{"formula": "a-Te-Al-Ti-O (cation ratio Te:Al:Ti = 67:27:6)", "xc": "ML-r2SCAN+rVV10", "remark": "a learned potential made the glass", "formation energy per atom (E_form) [eV per atom]": -1.7}
{"formula": "a-Ta-Hf-Si-O (cation ratio Ta:Hf:Si = 73:20:7)", "xc": "ML-r2SCAN+rVV10", "remark": "a learned potential made the glass", "formation energy per atom (E_form) [eV per atom]": -3.1}
{"formula": "a-Y42.6O44.2N13.2", "xc": "ML-r2SCAN+rVV10", "remark": "a learned potential made the glass", "formation energy per atom (E_form) [eV per atom]": -3.2}
{"formula": "amorphous titanium-molybdenum-tellurium (28 at.% Ti, 26 at.% Mo and 46 at.% Te)", "xc": "ML-r2SCAN+rVV10", "remark": "a learned potential made the glass", "formation energy per atom (E_form) [eV per atom]": -0.3}
{"formula": "a-Si24.8B14.6O38.8N21.8", "xc": "ML-r2SCAN+rVV10", "remark": "a learned potential made the glass", "formation energy per atom (E_form) [eV per atom]": -2.1}
{"formula": "a-(Ti0.79Zr0.21)O2", "xc": "ML-r2SCAN+rVV10", "remark": "a learned potential made the glass", "formation energy per atom (E_form) [eV per atom]": -3.4}
{"formula": "amorphous Hf/Al-doped ZrO2 (12 cation % Hf and 10 cation % Al)", "xc": "ML-r2SCAN+rVV10", "remark": "a learned potential made the glass", "formation energy per atom (E_form) [eV per atom]": -3.6}
{"formula": "amorphous Nb69Ga25La6 oxide", "xc": "ML-r2SCAN+rVV10", "remark": "a learned potential made the glass", "formation energy per atom (E_form) [eV per atom]": -2.7}
{"formula": "a-Ta-Ga-O (cation ratio Ta:Ga = 66:34)", "xc": "ML-r2SCAN+rVV10", "remark": "a learned potential made the glass", "formation energy per atom (E_form) [eV per atom]": -2.7}
{"formula": "amorphous tantalum-germanium-sulfur (54 at.% Ta, 4 at.% Ge and 42 at.% S)", "xc": "ML-r2SCAN+rVV10", "remark": "a learned potential made the glass", "formation energy per atom (E_form) [eV per atom]": -0.7}
{"formula": "amorphous Te-doped Ta2O5 (8 cation % Te)", "xc": "ML-r2SCAN+rVV10", "remark": "a learned potential made the glass", "formation energy per atom (E_form) [eV per atom]": -2.9}
{"formula": "CaY metallic glass", "xc": "ML-DFT (r2SCAN)", "remark": "a learned potential made the glass", "formation energy per atom (E_form) [eV per atom]": 0.1}